Estimates for ideal, clean interfaces

Formula  Functional  Remark  Interfacial work of separation [J m⁻²]
Sr(111) bonded to OsO₂(101)  estimated r2SCAN+rVV10  this method has passed no lab check, and failed one on pairs that react  2.64
F-43m YNiSb(100) on I-42d CuInTe2(001)  estimated r2SCAN+rVV10  -  1.66
Fm-3m Al(100) on P-4m2 Si3Ge(110) [diamond structure (100)]  estimated r2SCAN+rVV10  this method failed a lab check: work of separation  1.91
PdCoO₂(01-12) [R-3m]/CoSi₂(111) [Fm-3m] interface  estimated r2SCAN+rVV10  -  2.24
Y₄C₅(100) [Pbam]/SrS₂(100) [I4/mcm] interface  estimated r2SCAN+rVV10  this method failed a lab check: work of separation  1.91
ScAl₃(100) [Pm-3m]/SrSe(100) [Fm-3m] interface  estimated r2SCAN+rVV10  this method failed a lab check: work of separation  0.5
Pm-3m FeCo(110) on I4/mmm Y2BiO2(001)  estimated r2SCAN+rVV10  -  2.75
ScPtSb(110) [F-43m]/GaSb(110) [F-43m] interface  estimated r2SCAN+rVV10  -  1.87